Surrogate-model predictions

Q: What does estimated r2SCAN+rVV10 give for the NdSe(100) (Fm-3m)/Ca3PN(100) (Pm-3m) interface (remark: this method failed a lab check: work of separation)?
A: The interfacial work of separation is 1.1 J/m².

Task: estimate the estimated r2SCAN+rVV10 result for the Pt(111) (Fm-3m)/InF3(0001) (R-3c) interface (remark: this method failed a lab check: work of separation).
Answer: interfacial work of separation 0.67 J/m²

Q: What does estimated r2SCAN+rVV10 give for the IrGe4(10-11) (P3121)/NbN(100) (Fm-3m) interface?
A: The interfacial work of separation is 1.76 J/m².

Q: What does estimated r2SCAN+rVV10 give for La(001) on Sr-terminated SrSnO3(010) (orthorhombic perovskite type) (remark: this method failed a lab check: a work of adhesion's change between two substrates)?
A: The interfacial work of separation is 1.27 J/m².

Q: What does estimated r2SCAN+rVV10 give for Rh(111) on MoB2(10−14) (rhombohedral MoB2 type) (remark: this method has passed no lab check, and failed one on pairs that react)?
A: The interfacial work of separation is 4.34 J/m².

Task: estimate the estimated r2SCAN+rVV10 result for Cmcm HfTe5(010) on Pm-3m LaSn3(110).
Answer: interfacial work of separation 0.72 J/m²

Task: estimate the estimated r2SCAN+rVV10 result for the Co2MnSi(110) (Fm-3m)/Si(110) (Fd-3m) interface (remark: this method failed a lab check: work of separation).
Answer: interfacial work of separation 3.58 J/m²

Q: What does estimated r2SCAN+rVV10 give for the ZrTe(11-20) (P-6m2)/BaZnOS(110) (Cmcm) interface (remark: this method failed a lab check: work of separation)?
A: The interfacial work of separation is 2.09 J/m².